Surrogate-model predictions

trigonal Ti₂O(011̄1)/tetragonal Cu₂HgSiTe₄(110) interface by surrogate r2SCAN+rVV10 (remark: this method failed a lab check: work of separation) => work of separation 1.94 J/m^2
hexagonal Ta₂GaC(0001)/cubic CeO₂(110) interface by surrogate r2SCAN+rVV10 (remark: this method failed a lab check: work of separation) => work of separation 2.97 J/m^2
hexagonal TaSi₂(101̄0)/orthorhombic Ca₃SiO(100) interface by surrogate r2SCAN+rVV10 (remark: this method failed a lab check: work of separation) => work of separation 2.3 J/m^2
I4/mcm Ni2B(101) on Fm-3m CaS(100) by surrogate r2SCAN+rVV10 (remark: this method failed a lab check: work of separation) => work of separation 1.45 J/m^2
P6422 TaSi2(0001) on P-4m2 AlGaAs2(001) [zincblende (100)] by surrogate r2SCAN+rVV10 (remark: this method failed a lab check: work of separation) => work of separation 1.76 J/m^2
W(110) on Zr-ended SrZrO3(010) (orthorhombic perovskite structure) by surrogate r2SCAN+rVV10 (remark: this method failed a lab check: a work of adhesion's change between two substrates) => work of separation 1.86 J/m^2
orthorhombic GeS(100)/orthorhombic Cs₂S(001) interface by surrogate r2SCAN+rVV10 => work of separation 0.49 J/m^2
Pm-3n W(111) on Pm-3n V3Sb(111) by surrogate r2SCAN+rVV10 => work of separation 6.23 J/m^2
cubic Th(100)/cubic Ir(100) interface by surrogate r2SCAN+rVV10 => work of separation 5.07 J/m^2
tetragonal MnIr(112)/cubic Dy₂O₃(110) interface by surrogate r2SCAN+rVV10 (remark: this method failed a lab check: work of separation) => work of separation 2.4 J/m^2
Cd(0001)/V-terminated V₂AlC(0001) interface by surrogate r2SCAN+rVV10 (remark: this method has passed no lab check, and failed one on pairs that react) => work of separation 2.63 J/m^2
cubic Ca(110)/cubic CaO(100) interface by surrogate r2SCAN+rVV10 (remark: this method failed a lab check: work of separation) => work of separation 0.58 J/m^2
cubic YB₆(111)/rhombohedral CaPdF₆(011̄2) interface by surrogate r2SCAN+rVV10 (remark: this method failed a lab check: work of separation) => work of separation 3.11 J/m^2
orthorhombic V₆Si₅(011)/orthorhombic Ni₂Si(101) interface by surrogate r2SCAN+rVV10 => work of separation 3.9 J/m^2
cubic Ni(100)/cubic FeS₂(100) interface by surrogate r2SCAN+rVV10 (remark: this method failed a lab check: work of separation) => work of separation 2.77 J/m^2
NiAl(110)/VC(110) interface by surrogate r2SCAN+rVV10 (remark: this method has passed no lab check, and failed one on pairs that react) => work of separation 3.82 J/m^2
Cd(0001)/LiGaO₂(010) interface by surrogate r2SCAN+rVV10 (remark: this method failed a lab check: a work of adhesion's change between two substrates) => work of separation 0.66 J/m^2
trigonal Ti₃O(0001)/rhombohedral Ti₈C₅(011̄2) interface by surrogate r2SCAN+rVV10 => work of separation 3.72 J/m^2
cubic ZrC(100)/cubic HfRu(110) interface by surrogate r2SCAN+rVV10 => work of separation 2.94 J/m^2
tetragonal Ta₂Si(112)/tetragonal MoO₂(101) interface by surrogate r2SCAN+rVV10 => work of separation 3.72 J/m^2
tetragonal TiAl(101)/cubic Au(100) interface by surrogate r2SCAN+rVV10 => work of separation 3.58 J/m^2
Pm-3m RuAl(110) on Fm-3m VN(100) by surrogate r2SCAN+rVV10 => work of separation 2.87 J/m^2
Fm-3m Rh(110) on Cmc21 Rb2S3(100) by surrogate r2SCAN+rVV10 (remark: this method failed a lab check: work of separation) => work of separation 2.08 J/m^2
rhombohedral Th₃N₄(0001)/rhombohedral GeSb₂Te₄(0001) interface by surrogate r2SCAN+rVV10 => work of separation 0.34 J/m^2